Machine-learning estimates for real and hypothetical materials (not calculations)

When B12H14PaN5O4 (space group No. 2) is calculated with ML-r2SCAN+rVV10, the effective hole mass is 10.6 m_e. We ran ML-DFT-r2SCAN on SrZn2O3 (space group Immm) and found that its effective hole mass is 1.08 m_e. When Mg3NbO5 (space group No. 2) is calculated with ML-DFT-r2SCAN, the effective hole mass is 5.6 m_e. We ran ML-r2SCAN+rVV10 on BaSe2 (space group No. 230) and found that its effective hole mass is 0.96 m_e. When LuAg3Br6 (space group No. 136) is calculated with ML-r2SCAN+rVV10, the effective hole mass is 1.36 m_e. We ran ML-r2SCAN+U on Hf3CrCo3RuF24 (space group No. 58) and found that its effective hole mass is 26.7 m_e. When BaSrF4 (space group I41/amd) is calculated with ML-DFT-r2SCAN, the effective hole mass is 4.9 m_e. We ran ML-r2SCAN+U on V2(AsO4)3 (space group No. 2) and found that its effective hole mass is 12.6 m_e. When RaZn3Se4 (space group No. 152) is calculated with ML-r2SCAN+rVV10, the effective hole mass is 0.92 m_e. When Ba3ScGa9O18 (space group P63/m) is calculated with ML-DFT-r2SCAN, the effective hole mass is 4.9 m_e. When LiFeH3 (space group No. 221) is calculated with ML-DFT-r2SCAN, the effective hole mass is 6.3 m_e. When Ba2ZnGe2OS6 (space group No. 59) is calculated with ML-DFT-r2SCAN, the effective hole mass is 2.09 m_e. When Cd2SnO4 (space group No. 74) is calculated with ML-DFT-r2SCAN, the effective hole mass is 1.90 m_e. When Li6NI3 (space group No. 225) is calculated with ML-DFT-r2SCAN, the effective hole mass is 7.8 m_e. When ordered CaTe0.5S0.5 (space group No. 123) is calculated with ML-DFT-r2SCAN, the effective hole mass is 0.58 m_e. We ran ML-r2SCAN+rVV10 on Sr3MnUS6 (space group No. 167) and found that its effective hole mass is 4.6 m_e.